compound; method; remark; formation energy [eV atom⁻¹]
a-Ga0.94Ti0.06O1.53; ML-DFT (r2SCAN); a learned potential made the glass; -2.3
a-Ga0.87Sc0.09Y0.04OxNy (N/(N+O) = 0.31); ML-DFT (r2SCAN); a learned potential made the glass; -1.9
a-Al2O3-SiO2 (37.9 mol% Al2O3, balance SiO2); ML-DFT (r2SCAN); a learned potential made the glass; -3.0
a-Si0.49Ta0.28Y0.14Ti0.09OxNy (N/(N+O) = 0.31); ML-DFT (r2SCAN); a learned potential made the glass; -2.4
a-Ta0.46Si0.33Sc0.21OxNy (N/(N+O) = 0.4); ML-DFT (r2SCAN); a learned potential made the glass; -2.2
a-Al2O3-SiO2-Y2O3 (36.1 mol% SiO2 and 9 mol% Y2O3, balance Al2O3); ML-DFT (r2SCAN); a learned potential made the glass; -3.2
a-Al0.56Si0.44OxNy (N/(N+O) = 0.28); ML-DFT (r2SCAN); a learned potential made the glass; -2.4
a-SiO2-MgO (46 mol% MgO, balance SiO2); ML-DFT (r2SCAN); a learned potential made the glass; -2.9
non-crystalline Si-La-O (cation ratio Si:La = 96:4); ML-DFT (r2SCAN); a learned potential made the glass; -3.0
a-Si0.47Ta0.41Al0.12OxNy (N/(N+O) = 0.4); ML-DFT (r2SCAN); a learned potential made the glass; -2.1
amorphous Si82Al18 oxynitride with 18% N; ML-DFT (r2SCAN); a learned potential made the glass; -2.5
amorphous Si43Mg29Ta28 oxynitride with 23% N; ML-DFT (r2SCAN); a learned potential made the glass; -2.5
a-Ge0.78Mg0.22O1.78; ML-DFT (r2SCAN); a learned potential made the glass; -2.2
a-Al2O3-SiO2-TiO2 (37.4 mol% SiO2 and 18.7 mol% TiO2, balance Al2O3); ML-DFT (r2SCAN); a learned potential made the glass; -3.1
a-Ge17Se73Si10; ML-r²SCAN+D3; a learned potential made the glass; -0.2
amorphous Ga47Si43Y10 oxynitride with 25% N; ML-DFT (r2SCAN); a learned potential made the glass; -2.3
amorphous Pa54Ge21La17Ti8 oxide; ML-DFT (r2SCAN); a learned potential made the glass; -3.0
a-SrO-SiO2-MgO (37 mol% SiO2 and 16 mol% MgO, balance SrO); ML-DFT (r2SCAN); a learned potential made the glass; -3.1
a-Si0.76Ti0.12Ta0.12OxNy (N/(N+O) = 0.4); ML-DFT (r2SCAN); a learned potential made the glass; -2.1
a-As13Ge7S59Sb21; ML-r²SCAN+D3; a learned potential made the glass; -0.2
a-GeOxNy (N/(N+O) = 0.32); ML-DFT (r2SCAN); a learned potential made the glass; -1.5
amorphous Ge31Ga11S4Te54; ML-r²SCAN+D3; a learned potential made the glass; -0.1
amorphous Al60La28Sb8Sr4 oxide; ML-DFT (r2SCAN); a learned potential made the glass; -3.2
a-As12Ge27S61; ML-r²SCAN+D3; a learned potential made the glass; -0.2
a-Sb62Se38; ML-r²SCAN+D3; a learned potential made the glass; -0.1
amorphous Sb23Se9S68; ML-r²SCAN+D3; a learned potential made the glass; -0.1
a-Ge37Sb17Si7Te39; ML-r²SCAN+D3; a learned potential made the glass; 0.1
a-Al2O3-Sc2O3-MgO (33.3 mol% MgO and 22.5 mol% Sc2O3, balance Al2O3); ML-DFT (r2SCAN); a learned potential made the glass; -3.2
a-Al2O3-MgO-GeO2 (28.7 mol% GeO2 and 25 mol% Al2O3, balance MgO); ML-DFT (r2SCAN); a learned potential made the glass; -2.8
amorphous Si75Y19La6 oxynitride with 33% N; ML-DFT (r2SCAN); a learned potential made the glass; -2.5
a-Si0.59Al0.41OxNy (N/(N+O) = 0.34); ML-DFT (r2SCAN); a learned potential made the glass; -2.3
a-Ga26S74; ML-r²SCAN+D3; a learned potential made the glass; -0.3